Neural-network predictions for possibly hypothetical materials (not simulated directly):

ML-r2SCAN+rVV10 gives non-crystalline Zn18.9In13.8Si9.2O58.1 (remark: a learned potential made the glass) a Young's modulus of 92 GPa. ML-r2SCAN+rVV10 gives non-crystalline Al22.9Hf10.7Si4.6O55.6N6.2 (remark: a learned potential made the glass) a Young's modulus of 150 GPa.